Machine-learning estimates, not calculations

estimated HSE06 gives the Lu_Hf substitutional defect as a nearest neighbour of the Be-on-Hf substitution in ferroelectric orthorhombic HfO2 (remark: shallow levels aren't counted) a location of ε(0/-1) above the valence band edge of 1.07 eV.